Surrogate-model predictions

## 4H-SiC, one Cu atom in an interstitial position with F at an interstitial site as its nearest neighbour
ML-predicted HSE06 results
remark: shallow levels aren't counted
position of the 0/-2 level above the VBM: 3.13 eV

## BAs, 0 state of mobile interstitial Ge, zinc-blende
estimated HSE06 results
long-range migration barrier: 1.52 eV